ML estimates for materials that may not exist (not first-principles results)

amorphous As22Ge20Te53Se5
functional: ML-r2SCAN+rVV10
remark: a learned potential made the glass
Young's modulus: 21 GPa

Sb(0001) on Sr-ended SrZrO3(101) (orthorhombic perovskite structure)
functional: ML-r2SCAN+rVV10 with HSE06 band edges
electron barrier: 3.1 eV

Fr2CaCl4 (space group Pnma)
functional: ML-hybrid DFT (HSE06)
predicted band gap: 6.2 eV

PRh₄Ag (space group F-43m, No. 216)
functional: ML-DFT (r2SCAN)
predicted band gap: 0.0 eV

Rb₂As₄O₁₁ (space group C2/m, No. 12)
functional: ML-DFT (r2SCAN)
remark: without LO-TO splitting
highest zone-center phonon: 943 cm-1

VO(SO4)·6H2O (space group P-1)
functional: ML-hybrid DFT (HSE06)
electronic permittivity: 2.4

CuAgSb₂S₄ (space group Pmc2₁, No. 26), (011) face
functional: ML-DFT (r2SCAN)
surface energy: 0.3 J/m2

cubic NaCl(100) on orthorhombic LaAsTe(001)
functional: ML-r2SCAN+rVV10
remark: this method failed a lab check
work of separation: 0.5 J/m²

ZnSe/In₀.₂₅Al₀.₇₅P₀.₈₇₅Sb₀.₁₂₅ heterojunction on InP(001)
functional: ML-HSE06 with spin–orbit coupling
remark: this method failed a lab check
hole barrier from the first layer into the second: -0.5 eV

KTaO₃/La₀.₅Y₀.₅ScO₃ heterojunction on SrTiO₃(001)
functional: an ML model of a dielectric-dependent hybrid with spin–orbit coupling
remark: this method failed a lab check
hole barrier from the first layer into the second: -0.2 eV

AlSrSb₃O₇ (space group Cmme, No. 67)
functional: ML-hybrid DFT (HSE06)
electronic permittivity: 3.8

Sr3Pd8Hg (space group R3m)
functional: ML-DFT (r2SCAN)
formation energy: -0.6 eV/atom

amorphous Te₀.₄₃As₀.₃₃S₀.₂₄
functional: ML-r2SCAN+rVV10
remark: a learned potential made the glass
Young's modulus: 18 GPa

SrCuN₄ (space group P-1, No. 2), (001) face
functional: ML-r2SCAN+U
surface energy: 0.4 J/m2

P6/mmm LaCu2(10-11) on R-3c Al2O3(0001)
functional: ML-r2SCAN+rVV10 with HSE06 band edges
remark: this method failed a lab check
electron barrier: 3.5 eV

lithium barium nitride LiBaN (space group Pnma, No. 62), (120) face
functional: ML-DFT (r2SCAN)
surface energy: 0.5 J/m2